Learned estimates of DFT results for materials that may not exist (not calculations)

According to ML-r2SCAN+rVV10, ordered Mg0.8Zn0.2S [I4/m, No. 87] has a conduction-band effective mass of 0.36 m0.
At the ML-r2SCAN meta-GGA level, Ca4OCl6 [Cc, No. 9] shows a conduction-band effective mass of 0.68 m0.
At the ML-r2SCAN meta-GGA level, CsScSr2F8 [C2/m, No. 12] shows a conduction-band effective mass of 7.7 m0.
According to ML-r2SCAN+rVV10, Be4H10N2 [P21/c, No. 14] has a conduction-band effective mass of 0.98 m0.